Learned estimates of DFT results for materials that may not exist:

[ML-r2SCAN] NaHgSbO4 (Cmcm) (remark: without LO-TO splitting): highest optical phonon frequency at Γ = 758 cm-1